Values estimated by a neural network

With ML-DFT (r2SCAN), we obtain for Ca5Nb14O33 [No. 182] a mean linear thermal expansion at 300 K of 6.0 ppm/K.
Calculations on SrClF3 [No. 187] with ML-PBE0 (remark: without LO-TO splitting) yield a top optical phonon of 523 cm-1.
With an ML model of a dielectric-dependent hybrid + SOC, we obtain for SrHfO3/SrSnO3, strained to SrTiO3 (001) (remark: this method failed a lab check) an electron barrier from the first layer into the second of -2.03 eV.
With ML-DFT (r2SCAN), we obtain for VNi2Ga on GaN(10-10) an interface energy of 1.51 J/m².
With ML-HSE06 + SOC, we obtain for Si1−xGex (x = 0.84375)/GaAs1−xPx (x = 0.5), strained to Si (001) (remark: this method failed a lab check) a hole barrier from the first layer into the second of 0.71 eV.
With ML-DFT (r2SCAN), we obtain for a single Na ↔ V site swap in NaVS2 [No. 164] (charge: 0) an energy to exchange two nearby atoms of 1.65 eV.
With ML-r2SCAN+rVV10, we obtain for ordered Na2Sn0.5Ge0.5BrCl3 [No. 1] a bulk modulus of 18.9 GPa.
Calculations on Lu3ZnN (111) [No. 221] with an ML model of the study of adsorption in HSE06+D4 (starting from r2SCAN+rVV10's structures) yield an adsorption energy of S by HSE06+D4 of -3.88 eV.
With ML-DFT (r2SCAN), we obtain for amorphous W25.1La6.7O34.1N34.1 (remark: a learned potential made the glass) a static dielectric constant of 19.5.
Calculations on LiAlSiO4·H2O [No. 33] with ML-DFT (r2SCAN) (remark: without LO-TO splitting) yield a top optical phonon of 3738 cm-1.
Calculations on Fe (110) on top of matlockite-type LaOBr (001) with ML-r2SCAN+rVV10 with HSE06 band edges yield an electron barrier of 1.29 eV.
Calculations on the V_F defect in BiOF [No. 11] (in the growth limit that most favours this defect) with ML-r2SCAN with HSE06 band edges (remark: further charges may be stable) yield a formation energy with Fermi level in mid gap of -0.14 eV.
With ML-r2SCAN+rVV10, we obtain for AlB2-type YSi2 (11-20) grown on Hf3Te2 (001) (remark: this method failed a lab check) a work of separation of 0.51 J/m².
Calculations on Be6Si2Sn3GeP12 (100) [No. 82] with an ML model of the study of adsorption in HSE06+D4 (starting from r2SCAN's structures) yield an adsorption energy of CO by HSE06+D4 of -1.23 eV.
With ML-DFT (r2SCAN), we obtain for AlN (0001) contacted by PdGa an interface energy of 2.05 J/m².
With ML-DFT (r2SCAN), we obtain for ZrTaSi [No. 129] a bulk modulus of 168 GPa.
Calculations on SrHf0.75Ti0.25O3/KNbO3 on SrHfO3(001) with an ML model of a dielectric-dependent hybrid + SOC (remark: this method failed a lab check) yield a hole barrier from the first layer into the second of -0.53 eV.
With ML-r2SCAN+rVV10 with HSE06 band edges, we obtain for Ir (001) on top of thortveitite-type Sc2Si2O7 (110) an electron barrier of 2.47 eV.
Calculations on Ba (110) on top of fluorite-type NiSi2 (111) with ML-r2SCAN+rVV10 (remark: this method failed a lab check) yield a work of separation of 2.06 J/m².
With ML-r2SCAN with HSE06 band edges, we obtain for the F_O defect in NbO(AsO4) [No. 85] (remark: further charges may be stable) a transition level above valence band (+1/0) of 3.94 eV.
With ML-r2SCAN+rVV10 with HSE06 band edges, we obtain for a cubic ZnS (110)/ZnGeP2 (110) junction a valence offset (film less substrate) of -1.14 eV.
Calculations on AlSbO4 (100) [No. 65] with ML-RPBE yield an adsorption energy of CH3 by RPBE of -0.11 eV.
Calculations on Cd3MgSe4 [P-43m] with ML-r2SCAN+rVV10 yield a mean lattice thermal conductivity with one isotope of each element at 300 K by the Boltzmann equation in r2SCAN of 4.9 W/(m K).
With ML-r2SCAN with HSE06 band edges, we obtain for the Zr_Y defect in Y6HfO8(PO4)2 [No. 5] (remark: further charges may be stable) a transition level above valence band (+1/0) of 5.23 eV.